Surrogate-model predictions

With ML-r2SCAN, we obtain for interstitially diffusing Mo in charge state +2 in SiC in P63mc (4H) a hopping barrier for long-range diffusion of 2.98 eV.

Calculations on a single C interstitial directly beside P at a site normally held by N in wurtzite GaN with ML-HSE06 yield an energy released by the reaction P_N(0) + C_i(-1) → P_N–C_i(-1) of 0.36 eV.